Read every value below as a machine-learned estimate of what the stated method would give, not as a calculation or measurement. Some random noise has been added.

Property: segregation energy per atom (most stable interface position minus a position inside the semiconductor); system: Zn on the Si sublattice where CoSi2 meets Si(110) (remark: an idealized interface); ML-predicted r2SCAN value: -1.4 eV.
This section concerns the C interstitial at the junction of HfGe2 and Si(001) (remark: an idealized interface), whose dopant segregation energy in ML-predicted r2SCAN is -2.29 eV.
As for substitutional Si on the Ge site at the interface between HfAl3 and Ge(110) (remark: an idealized interface), the interfacial segregation energy (energy at the preferred interface site, taking the semiconductor interior as zero) with ML-predicted r2SCAN comes out at about -0.2 eV.
System: the ScRh3/Si(110) interface with Sn substituting for Si (remark: an idealized interface); functional: ML-predicted r2SCAN; segregation energy per dopant atom: -0.4 eV.
Evaluating the bulk-to-interface segregation energy for an interstitial F atom located at the Si(001)/ScNi boundary (remark: an idealized interface) with ML-predicted r2SCAN gives -2.1 eV.
